Machine-learning estimates for real and hypothetical materials

Compound, Space group, Case, Method, Remark, Result
Tb2ZrS5 (001), Pnma, -, ML-DFT (r2SCAN), -, surface energy σ 0.62 J m⁻²
AgMg2AlTe4, I-42m, interstitial H atom (H_i), "an ML model of the study of a defect (r2SCAN+rVV10, against HSE06's band edges)", further charges may be stable, "energy of formation of the defect with the Fermi energy at the gap centre, in the growth limit that favours it 1.76 eV"
1L-PtSe2 contacted by HfSiS, -, -, ML-r2SCAN+rVV10, -, unrelaxed work of adhesion 0.30 J m⁻²
Si0.03125Ge0.96875/In0.3125Al0.0625Ga0.625As0.8125P0.1875 on InP(110), -, -, ML-HSE06 with spin–orbit coupling, this method failed a lab check, valence band step from In0.3125Al0.0625Ga0.625As0.8125P0.1875 to Si0.03125Ge0.96875 0.65 eV
bodieite (Bi2(SO4)(TeO3)2), -, "(100) surface, from the bulk band edges", ML-DFT (r2SCAN), -, ionization potential (IP) 6.92 eV
Ba2Al4Cu3Au3, P6/mmm, -, ML-DFT (r2SCAN), -, formation energy -0.39 eV atom⁻¹
CaZrN2, Pmmn, -, ML-hybrid DFT (HSE06), -, estimated bandgap energy 1.52 eV
monolayer SnO on PtTe, -, -, ML-r2SCAN+rVV10 with HSE06 band edges, this method failed a lab check, Schottky barrier height for electrons 2.38 eV